Predictions of a model fitted to DFT for materials that may not exist:

## AgMg(PO3)2 (P-1)
ML-DFT-r2SCAN results
largest gap in the vibrational density of states (VDOS): 163 cm⁻¹

## Cr21Sn4B12W21 (P4/m)
ML-DFT-r2SCAN results
largest gap in the vibrational density of states (VDOS): 125 cm⁻¹

## ZnBeTe₂ (Pna2₁)
ML-DFT-r2SCAN results
largest gap in the vibrational density of states (VDOS): 208 cm⁻¹

## TlCuO (I4/mmm)
ML-r2SCAN+U+rVV10 results
largest gap in the vibrational density of states (VDOS): 122 cm⁻¹

## Bi2Te3 (R-3m)
ML-r2SCAN+rVV10 results
largest gap in the vibrational density of states (VDOS): 0 cm⁻¹

## Ba₂B₂O₂Se₃ (C2/m)
ML-r2SCAN+rVV10 results
largest gap in the vibrational density of states (VDOS): 426 cm⁻¹

## Rb₃Tc₂Cl₉ (P6₃/mmc)
ML-r2SCAN+rVV10 results
largest gap in the vibrational density of states (VDOS): 53 cm⁻¹

## GeTe₂O₆ (R3m)
ML-DFT-r2SCAN results
largest gap in the vibrational density of states (VDOS): 74 cm⁻¹

## Y₃In₃TiTe₈ (R3̄m)
ML-r2SCAN+rVV10 results
largest gap in the vibrational density of states (VDOS): 5 cm⁻¹

## FeF₃ (R3̄c)
ML-DFT-r2SCAN results
largest gap in the vibrational density of states (VDOS): 44 cm⁻¹

## Lu3AlO6 (R-3)
ML-DFT-r2SCAN results
largest gap in the vibrational density of states (VDOS): 25 cm⁻¹

## Zn₄TeSi₃ (R3m)
ML-r2SCAN+rVV10 results
largest gap in the vibrational density of states (VDOS): 42 cm⁻¹

## NaLa₂TaO₆ (P2₁/c)
ML-r2SCAN+U results
largest gap in the vibrational density of states (VDOS): 48 cm⁻¹

## RbMgSb (P4/nmm)
ML-r2SCAN+rVV10 results
largest gap in the vibrational density of states (VDOS): 43 cm⁻¹

## Ca₃Sc₂H₂O₅ (I4/mmm)
ML-DFT-r2SCAN results
largest gap in the vibrational density of states (VDOS): 205 cm⁻¹